In place of calculations or measurements, all entries below give a machine-learned model's estimate of what the named method would yield. Some random noise has been added.

For the complex binding energy (positive if bound) for neutral defects for a pair made of a Zr-on-Ge substitution and a Bi-on-Ge substitution in zinc-blende SiGe (an ordered alloy), the surrogate HSE06 hybrid DFT value is about 0.8 eV.
For reference, the surrogate HSE06 hybrid DFT binding energy E_b for neutral pair from neutral constituents (positive means attraction) for the (Ba_Ge + Ti_i) complex in Ge is 2.17 eV.
We report the surrogate HSE06 hybrid DFT cluster binding energy (isolated neutral vacancy and dopants minus the neutral cluster) for the P2Ge2V complex in diamond cubic Si (Fd-3m) as 4.3 eV.
Surrogate HSE06 hybrid DFT puts the pair binding energy for neutral defects (isolated defects minus complex) for the Sr-Fe pair (Sr(Si)–Fe(Ge)) in zinc-blende Si0.5Ge0.5 (ordered alloy) at 2.1 eV.
Next is the Pt–Ba complex (PtSi–BaSi) in Si (elemental silicon), where surrogate HSE06 hybrid DFT puts the E<sub>b</sub> (positive = bound) for neutral pair from neutral constituents at 1.6 eV.
In the surrogate HSE06 hybrid DFT description of a complex of one vacancy and three Bi on adjoining lattice sites in diamond cubic Si (Fd-3m) after capturing an extra tantalum atom between lattice sites, the sequential binding energy (energy with which the preformed neutral cluster holds one further neutral interstitial) is 1.18 eV.
For a complex of an interstitial zinc atom and lithium at the silicon position (Zn_{i}–Li_{Si}) in zincblende Si0.5Ge0.5 (ordered alloy structure), surrogate HSE06 hybrid DFT gives the binding energy (positive if they attract) (between neutral defects) as about 3.7 eV.
As for the ZnB3V cluster in diamond-cubic Ge (Fd-3m), the overall cluster binding energy (all species neutral, positive when more stable than the fully separated parts) with surrogate HSE06 hybrid DFT comes out at about 1.3 eV.
For W on Ge's site next to interstitial Co in diamond-cubic Ge (Fd-3m), the binding energy (positive if they attract) (between neutral defects) expected from surrogate HSE06 hybrid DFT is about 1.8 eV.
For a system consisting of Ba on Si's site next to interstitial Mn in diamond cubic Si (Fd-3m), the surrogate HSE06 hybrid DFT binding energy (positive if they attract) (between neutral defects) is 2.3 eV.
Within surrogate HSE06 hybrid DFT, the E_bind (neutral pair from neutral constituents, energy released on pairing) for a defect pair of substitutional tungsten and ruthenium at an interstitial site in diamond cubic Si (Fd-3m, cubic) comes to about 1.5 eV.
